tetragonal Al₃InHf₁₂ [P4/mmm] was studied in ML-DFT (r2SCAN), where its reflectance (650 nm) equals 59.1 %.

Within ML-DFT (r2SCAN), hexagonal Mn₃Si₃₅Sn₂₁Ge₅O₈ [P6₃/mcm] is found to have a permittivity at 633 nm (ε2) of 13.4.

Si4Rh5 [C2/m] was studied in ML-DFT (r2SCAN), where its hydrostatic bulk modulus equals 214 GPa.

tetragonal IrCaSi [P4/nmm] was studied in ML-DFT (r2SCAN), where its interband ε2 (2 eV) equals 15.3.

Within ML-r2SCAN+rVV10, tetragonal AlSrAs [P4/nmm] is found to have an elastic constant (C12) of 34 GPa.

monoclinic CoZn₃Rh₂Ca₂ [Cm] was studied in ML-DFT (r2SCAN), where its mean sound speed equals 2.42 km/s.

Within ML-r2SCAN + SOC, monoclinic MnN₄H₁₀F₆ [P2₁/c] is found to have a conduction spin splitting coefficient α of 0.0000 eV Å.

Within ML-DFT (r2SCAN), Ti3Fe2Si3 [P63/mcm] is found to have a mean interband ε2 from 800 to 2500 nm of 38.0.

Within ML-r2SCAN+U shifted to the HSE06 gap, monoclinic AuSnCu₃Mn₃O₈ [Pc] is found to have a birefringence at 589 nm of 0.37.

tetragonal Ag₃Ga₄Al₈Ra₅ [P4/mmm] was studied in ML-DFT (r2SCAN), where its interband ε2 (1 eV) equals 31.3.

monoclinic Ra₂Ge₃S₈ [Pm] was studied in ML-DFT (r2SCAN), where its predicted least direct gap equals 2.66 eV.

Within ML-DFT (r2SCAN), Ce2MoN3 [Immm] is found to have a hydrostatic bulk modulus of 180 GPa.

Within ML-DFT (r2SCAN), orthorhombic TaScSr₂N₄ [Pmn2₁] is found to have an electron polaron mass of 1.10 m_e.

Within ML-DFT (r2SCAN), CaPt2Zn2 [P4/mbm] (remark: probably metallic, and in good metals electrons carry most of the heat) is found to have a minimum lattice thermal conductivity of 0.666 W/(m K).

tetragonal AlIn₆Mg₂ [P4₂/mnm] was studied in ML-DFT (r2SCAN), where its resistivity times mean free path equals 11.4 ×10⁻¹⁶ Ω m².

Within ML-DFT (r2SCAN), orthorhombic Li₂GeO₃ [Cmc2₁] is found to have a strongest infrared line's intensity of 489 km/mol.